ML-DFT-r2SCAN gives Mo4Os3Br6O16 in I4/mmm a C13 of 17 GPa.
ML-r²SCAN+rVV10 predicts that As1 Au1 La4 S2 in P2/m, #10 has a C13 of 56 GPa.